formula & symmetry & system & functional & remark & result \\
\hline
Zn(0001)–La2SiO5(100) interface & - & - & ML-r²SCAN+rVV10 with HSE06 band edges & - & electron Schottky barrier 2.53 eV \\
Ba3GeO4 & P1 & - & ML-r²SCAN+rVV10 & - & electron effective mass 1.46 m_e \\
Cu6Au5Ge & Pmmn & - & ML-r²SCAN & - & predicted Eg 0.00 eV \\
InAsP (56.25% P)/Al0.5Ga0.5As0.9375P0.0625 interface, coherently strained to (001)-oriented GaAs & - & - & ML-HSE06+SOC & this method failed a lab check & ΔEv (InAs0.4375P0.5625 relative to Al0.5Ga0.5As0.9375P0.0625) 0.32 eV \\
ErGa3–AlP(001) interface & - & - & ML-r²SCAN & - & energy per unit interface area 0.34 J/m2 \\
NiIr2PbAs2(10-12) surface & P63/mmc & - & ML-r²SCAN & - & r²SCAN adsorption energy of S -1.22 eV \\
Ba(110) on SrO-ended SrTiO3(001) (cubic perovskite structure) & - & - & ML-r²SCAN+rVV10 with HSE06 band edges & - & electron Schottky barrier 0.04 eV \\
AlRhO2(OH)2 & Pm & - & ML-r²SCAN+rVV10 & - & B0 157 GPa \\
amorphous Sb18Ga18Te57S7 & - & - & ML-r²SCAN+D3 & a learned potential made the glass & formation energy per atom -0.16 eV per atom \\
TaHf7Ge8O32 & I-42m & - & ML-r²SCAN & - & modulus of rigidity (G) 90 GPa \\
ZnSnAs2 & Pna21 & Sn self-interstitial & ML-HSE06 & further charges may be stable & donor level (+1/0) above Ev 0.69 eV \\
amorphous Ge30Sb21Si49 & - & - & ML-r²SCAN+D3 & a learned potential made the glass & formation energy per atom -0.17 eV per atom \\
GaAgSeS & P21 & As on S's site, in the growth that favours it most & ML-r²SCAN with HSE06 band edges & further charges may be stable & ΔHf (EF = E_VBM + Eg/2) 0.78 eV \\
1L α-In2Se3 (octahedral In down) in contact with VS2 & - & - & ML-r²SCAN+rVV10 with HSE06 band edges & this method failed a lab check & electron Schottky barrier 0.24 eV \\
Al2GeSiTe6 & P1 & - & ML-r²SCAN and r²SCAN+rVV10 & - & εs 11.9 \\
1L SnSe in contact with TiC(100) & - & - & ML-r²SCAN+rVV10 with HSE06 band edges & this method failed a lab check & electron Schottky barrier 1.07 eV \\
Ga3RhO6 & R-3 & missing Rh atom & an ML model of the study of a defect (r²SCAN, against HSE06's band edges, with one trapped carrier's self-interaction removed) & further charges may be stable & defect formation energy E_f (EF at midgap, most favorable chemical potentials) 1.87 eV \\
Pb(001) on Ta2O5(111) (B-type pentoxide structure) & - & - & ML-r²SCAN+rVV10 & this method failed a lab check & interfacial work of separation 0.36 J/m2 \\
Pd2RuSe2 & Ibam & - & ML-HSE06 & - & predicted Eg 0.00 eV \\
melt-quenched amorphous Zr0.76Bi0.24O1.88 & - & - & ML-r²SCAN with HSE06's shift & a learned potential made the glass; this method failed a lab check & predicted Tauc-plot optical bandgap 4.07 eV \\
trigonal BaMg2Bi2(0001) on a trigonal Pr2O3(0001) substrate & - & - & ML-r²SCAN+rVV10 with HSE06 band edges & 4f levels left out & ΔEv (BaMg2Bi2 relative to Pr2O3) 3.56 eV \\
BeInAg3Ge2S8 & C2/c & - & ML-r²SCAN & - & εs 9.7 \\
cubic TiN(100) on a half-Heusler ThNiSn(110) substrate & - & - & ML-r²SCAN+rVV10 with HSE06 band edges & this method failed a lab check & electron Schottky barrier 0.00 eV \\
CuTe & R-3m & - & ML-r²SCAN+D4 & - & predicted Eg 0.00 eV \\